Source of all values: a machine-learned model estimating the named method's output, not calculations or measurements. Some random noise has been added.

Result for Hf(0001) on HfO2(111) (baddeleyite structure) with an amount of Cl equivalent to 0.61 ML trapped beneath the film (remark: this method failed a lab check: a work of adhesion's change between two substrates), ML-r2SCAN+rVV10 level, relaxed interfacial work of separation: about 0.6 J/m².
The attachment energy (one extra neutral interstitial joining a neutral cluster, positive if bound) for a monovacancy with four Bi substituted in its first shell in silicon with Cr at an interstitial site attached, according to ML-HSE06, is about 0.4 eV.
The table lists the ML-HSE06 pair binding energy for Sb substituting for Ga paired with the V_Zn defect at nearest-neighbour distance in InGaZnO4 (P2/m) (remark: all defects neutral) as 4.7 eV.
With ML-HSE06, the pair binding energy for a complex of S at a site normally held by O and the B-on-Ge substitution at nearest-neighbour separation in rutile GeO2 (remark: all defects neutral) is 2.09 eV.
As for the nearest-neighbour pair of a vacancy on the Si sublattice and Li at a site normally held by Ge in SiGe, the neutral complex binding energy with ML-HSE06 comes out at 2.1 eV.
The ML-HSE06 data give the pairwise binding energy for a complex of the Li interstitial and Zn substituting for Al at nearest-neighbour separation in AlAs (remark: all defects neutral) as 2.34 eV.
When Co on a host lattice site and Y on a host lattice site in adjacent positions in the Si (Fd-3m) lattice is treated with ML-HSE06, the neutral binding energy (referenced to the two isolated neutral defects, positive if pairing is favoured) is 2.3 eV.
The short answer is that the ML-r2SCAN impurity-modified work of separation for Co(0001) in contact with B-type pentoxide-type Ta2O5(100) across an interface containing 6.2e14 atoms/cm² of Cl (remark: not checked against measurements) is 0.01 J/m2.
Note that the ML-HSE06 total association energy (energy released when the vacancy and all dopants come together, all species neutral) for a vacant site bordered by three Te and one In in substitutional positions in germanium is about 7.81 eV.
